Estimated by a model fitted to DFT

1. monoclinic ZrO2, B_Zr-Mo_Zr complex: ML-predicted HSE06 (remark: shallow levels aren't counted) energy of the -2/-3 transition below the conduction band bottom 0.15 eV
2. sinoite (Si2N2O), P occupying one O site immediately neighbouring Zr on the Si sublattice: estimated HSE06 (remark: shallow levels aren't counted) -1/-2 level below the conduction band minimum 0.36 eV
3. quartz-type GeO2, nearest-neighbour pair of the Be-on-Ge substitution and an interstitial Be atom: surrogate HSE06 (remark: shallow levels aren't counted) CBM-referenced depth of ε(+1/0) 3.79 eV
4. monoclinic HfO2, interstitial Co beside C replacing a Hf atom: ML-predicted HSE06 (remark: shallow levels aren't counted) ε(+1/0) measured down from the conduction band edge 2.06 eV
5. InGaZnO4 (P2/m), silicon atom occupying a zinc site next to a missing gallium atom, an ordered alloy: ML-estimated HSE06 (remark: shallow levels aren't counted) 0/-1 transition level relative to the CBM (downward) 1.78 eV
6. zinc-blende GaP (F-43m), interstitial Fe atom with an empty P lattice site as its nearest neighbour: surrogate HSE06 (remark: shallow levels aren't counted) transition level below conduction band (0/-1) 0.96 eV
7. β-Ga2O3, Mo_Ga-Zn_Ga pair: estimated HSE06 (remark: shallow levels aren't counted) distance of the +1/0 level below the conduction band 1.7 eV
8. bulk 2H-WS2, Al occupying one W site in the first coordination shell of a single Ta atom replacing W: estimated HSE06 (remark: shallow levels aren't counted) transition level below conduction band (-2/-3) 0.5 eV
9. germanium, single Mn interstitial and the In_Ge substitutional defect on neighbouring sites: ML-HSE06 (remark: shallow levels aren't counted) E_C − ε(+1/0) 0.2 eV
10. HfZrO4 (Pc), C at a site normally held by O in the first coordination shell of interstitial N, an ordered alloy: ML-estimated HSE06 (remark: shallow levels aren't counted) CBM-referenced depth of ε(+7/+5) 4.47 eV
11. CaF2 (Fm-3m), C_F-V_F complex: surrogate HSE06 (remark: shallow levels aren't counted) ε(0/-1) measured down from the conduction band edge 3.46 eV
12. diamond cubic Si (Fd-3m), one Li atom in an interstitial position and the As-on-Si substitution on neighbouring sites: estimated HSE06 (remark: shallow levels aren't counted) charge transition level (+2/0) below the conduction band minimum 0.25 eV
13. rutile SnO2, Si on the Sn sublattice in the first coordination shell of As on the O sublattice: ML-predicted HSE06 (remark: shallow levels aren't counted) depth of the 0/-1 level below the CBM 0.31 eV
14. anatase TiO2, complex of a Br atom occupying an O site and a C_O substitution: ML-HSE06 (remark: shallow levels aren't counted) transition level below conduction band (+2/-1) 0.45 eV
15. bixbyite In2O3 (Ia-3), Cl_O-O_i complex: estimated HSE06 (remark: shallow levels aren't counted) +2/+1 transition level relative to the CBM (downward) 2.17 eV
16. wurtzite ZnO (P63mc), Ge_Zn substitutional defect and a single Zn vacancy on neighbouring sites: estimated HSE06 (remark: shallow levels aren't counted) +1/0 transition level relative to the CBM (downward) 2.09 eV
17. bixbyite Sc2O3, Se on the O site next to a Cu_i interstitial: ML-predicted HSE06 (remark: shallow levels aren't counted) ε(+6/+4) measured down from the conduction band edge 5.51 eV
18. bixbyite Y2O3, substitutional Sr on the Y site next to substitutional Si on the Y site: surrogate HSE06 (remark: shallow levels aren't counted) ε(0/-2) measured down from the conduction band edge 0.72 eV
19. rhombohedral LaAlO3 (R-3c), C at a site normally held by La immediately neighbouring Ti occupying one Al site: ML-HSE06 (remark: shallow levels aren't counted) transition level below conduction band (+3/+2) 5.1 eV
20. β-Si3N4 (P63/m), As-on-Si substitution and a single S atom replacing N on neighbouring sites: estimated HSE06 (remark: shallow levels aren't counted) CBM-referenced depth of ε(-2/-4) 0.14 eV
21. 2H-AlN, K_Al-Zn_Al pair: ML-predicted HSE06 (remark: shallow levels aren't counted) E_C − ε(+2/+1) 5.49 eV
22. wurtzite GaN, F_N-Cr_i complex: ML-predicted HSE06 (remark: shallow levels aren't counted) +4/+3 transition level relative to the CBM (downward) 2.43 eV
23. 4H-SiC, complex of the Co_C substitutional defect and substitutional N on the C site at nearest-neighbour separation: ML-predicted HSE06 (remark: shallow levels aren't counted) charge transition level (+1/0) below the conduction band minimum 1.78 eV
24. C (Fd-3m), Ge_C-V_C complex: estimated HSE06 (remark: shallow levels aren't counted) E_C − ε(-1/-2) 2.26 eV
25. h-BN, Ge in place of one B atom paired with Sb substituting for B: ML-predicted HSE06 (remark: shallow levels aren't counted) +2/+1 level below the conduction band minimum 4.11 eV
26. theta-Al2O3 (C2/m), As substituting for O adjacent to a single F atom replacing O: estimated HSE06 (remark: shallow levels aren't counted) ε(+1/0) measured down from the conduction band edge 4.01 eV
27. 2H-WSe2 (P63/mmc), nitrogen on the selenium site paired with silicon on the tungsten site: ML-predicted HSE06 (remark: shallow levels aren't counted) E_C − ε(-2/-3) 0.17 eV